Estimates for ideal, clean interfaces

Fm-3m Ar(100) on Pnma GeSe(100) was studied in estimated r2SCAN+rVV10, where its work of separation W_sep equals 0.2 J m-2.
Within estimated r2SCAN+rVV10, R-3m BaGeF6(10-10) on Fm-3m PrN(100) is found to have a work of separation W_sep of 0.7 J m-2.
ZrTe3 (001)/ZrPtGe (100) was studied in estimated r2SCAN+rVV10, where its work of separation W_sep equals 2.2 J m-2.
Within estimated r2SCAN+rVV10, CoSi (111)/SrZn2P2 (0001) (remark: this method failed a lab check: work of separation) is found to have a work of separation W_sep of 2.2 J m-2.
Within estimated r2SCAN+rVV10, Al (100)/Tc (10-10) is found to have a work of separation W_sep of 4.2 J m-2.
CoPt (001)/Ba3TiS5 (001) was studied in estimated r2SCAN+rVV10 (remark: this method failed a lab check: work of separation), where its work of separation W_sep equals 1.2 J m-2.
Sr (10-10)/Li (100) was studied in estimated r2SCAN+rVV10, where its work of separation W_sep equals 0.7 J m-2.
Within estimated r2SCAN+rVV10, P21/m HfSe3(001) on Fm-3m RbI(110) is found to have a work of separation W_sep of 0.3 J m-2.
Within estimated r2SCAN+rVV10, Fm-3m Co2FeAl(110) on Fm-3m Rh(100) is found to have a work of separation W_sep of 4.9 J m-2.
Within estimated r2SCAN+rVV10, TiC (100)/FeGa3 (101) (remark: this method failed a lab check: work of separation) is found to have a work of separation W_sep of 2.1 J m-2.
Within estimated r2SCAN+rVV10, TiGe2 (010)/MnF2 (101) (remark: this method failed a lab check: work of separation) is found to have a work of separation W_sep of 0.7 J m-2.
Within estimated r2SCAN+rVV10, YRh2 (110)/Sc3InN (110) is found to have a work of separation W_sep of 3.2 J m-2.